(0001) Ti$_{9}$Au$_{2}$C$_{6}$Cl$_{4}$ surface in P$\bar{3}$1m, no. 162; ML-RPBE; S adsorption energy (RPBE) 0.88 eV
ScMo2Re2Ge4 in P-3m1, (01-14) surface; ML-r2SCAN meta-GGA; work function φ 4.36 eV
Mg$_{3}$NiSb in P2$_{1}$/m, no. 11; ML-r2SCAN+rVV10; ħω_p 3.46 eV
HfTa$_{2}$Y$_{9}$ in R$\bar{3}$m, no. 166; ML-r2SCAN meta-GGA; ħω_p 2.07 eV
Cu$_{3}$Te$_{2}$ in Amm2, no. 38; ML-r2SCAN meta-GGA; compression modulus 59 GPa
Ti$_{6}$S in Cmcm, no. 63, S_Ti + Ti_S antisite pair, charge: 0; ML-r2SCAN meta-GGA; antisite pair formation energy (nearby sites) 2.34 eV
PbSnI$_{6}$ in P$\bar{3}$m1, no. 164; ML-r2SCAN+rVV10; effective mass of holes 1.67 mₑ
LiHg$_{2}$AlTe$_{4}$ in I$\bar{4}$2m, no. 121; ML-r2SCANh; static ε$_{r}$ 13.7
a-S$_{57}$Ge$_{29}$Si$_{14}$; an ML model of a learned potential; mass density 2.67 g/cm^3
AlGaN$_{2}$(0001) with a ReSi overlayer; ML-r2SCAN meta-GGA; interface energy 1.52 J m-2
Zn$_{3}$TeS$_{2}$ in Cc, no. 9, substitutional Li impurity at the Zn site; ML-r2SCAN with HSE06 band edges (remark: further charges may be stable); trap level E$_{t}$ − E$_{v}$ (0/+) 0.03 eV
4H-SiC covered by amorphous Nb$_{0.8}$P$_{0.2}$O$_{2.5}$; ML-r2SCAN with hybrid band edges (remark: a learned potential made the glass; this method failed a lab check); electron tunneling barrier 0.17 eV
Sc solute in Ni at 600 K; ML-r2SCAN meta-GGA; segregation free energy at grain boundaries (ΔF$_{seg}$) -0.94 eV
(001) Ba$_{2}$Au$_{3}$Zn$_{4}$Al surface in P$\bar{4}$m2, no. 115; ML-r2SCAN meta-GGA; surface energy σ 0.78 J m-2
PdTl$_{5}$S$_{8}$ in F$\bar{4}$3m, no. 216; ML-r2SCAN meta-GGA; elastic shear modulus 11.2 GPa
Fm-3m Rb2PbCl6(110) on P21/m PbTi3O7(100); ML-r2SCAN+rVV10 with HSE06 band edges; valence band offset of Rb$_{2}$PbCl$_{6}$ with respect to PbTi$_{3}$O$_{7}$ -1.77 eV
a-MgO-GeO$_{2}$-WO$_{3}$-Al$_{2}$O$_{3}$ (30.2 mol% GeO$_{2}$, 21.9 mol% WO$_{3}$ and 4.2 mol% Al$_{2}$O$_{3}$, balance MgO); ML-r2SCAN+rVV10 (remark: a learned potential made the glass); tensile modulus 78 GPa
I41/amd Sn(101) on Fm-3m Cs2GeF6(110); ML-r2SCAN+rVV10 with HSE06 band edges (remark: this method failed a lab check); electron injection barrier 2.56 eV
amorphous Ta62Zn23In15 oxide; ML-r2SCAN+rVV10 (remark: a learned potential made the glass); tensile modulus 96 GPa
Sr(BF$_{4}$)Br in Pmn2$_{1}$, no. 31; ML-r2SCAN meta-GGA; effective mass of holes 2.50 mₑ
(211) Ca(H$_{2}$PO$_{2}$)$_{2}$ surface in I2$_{1}$3, no. 199, from the bulk band edges; ML-r2SCAN+rVV10; ionisation energy 7.37 eV
Ag(110)/WSi$_{2}$N$_{4}$ monolayer contact; ML-r2SCAN+rVV10; unrelaxed work of separation W$_{sep}$ 0.43 J m-2
Bi(OH)2F in P21/m; ML-r2SCAN meta-GGA; estimated band-gap energy 3.54 eV
(11$\bar{2}$) HfV$_{2}$Ni$_{2}$O$_{9}$ surface in C2/m, no. 12; ML-r2SCAN meta-GGA; ionisation energy 6.96 eV